# Predictions of a model fitted to DFT for materials that may not exist (not first-principles results)

Q: What does ML-DFT (r2SCAN) give for non-crystalline (SiO2)0.734(La2O3)0.228(Y2O3)0.038 (remark: a learned potential made the glass)?
A: The ΔEf is -3.3 eV per atom.

Q: What does ML-DFT (r2SCAN) give for amorphous Al81Zr13Ti6 oxide (remark: a learned potential made the glass)?
A: The static relative permittivity is 11.

Task: estimate the ML-DFT (r2SCAN) result for Ti with Co in solid solution (850 K).
Answer: Gibbs energy of GB segregation -0.7 eV

Q: What does ML-r2SCAN with HSE06's shift give for amorphous K55P29W16 oxide (remark: a learned potential made the glass; this method failed a lab check)?
A: The predicted Tauc gap is 4.9 eV.

Q: What does ML-r2SCAN+rVV10 with HSE06 band edges give for the BaO-terminated BaSnO3(001) (cubic perovskite structure)–Sb(0001) interface?
A: The φBn is 0.6 eV.

Task: estimate the ML-r2SCAN with HSE06's shift result for non-crystalline (Al2O3)0.883(Nb2O5)0.058(TiO2)0.058 (remark: a learned potential made the glass; this method failed a lab check).
Answer: predicted Tauc gap 4.4 eV

Q: What does ML-hybrid DFT (HSE06) give for orthorhombic ZnTeS3 in Pnma, No. 62?
A: The predicted energy band gap is 2.2 eV.

Task: estimate the ML-r2SCAN+rVV10 with HSE06 band edges result for cubic BaZrO3(100)/cubic CdF2(110).
Answer: VBO (BaZrO3 relative to CdF2) 2.4 eV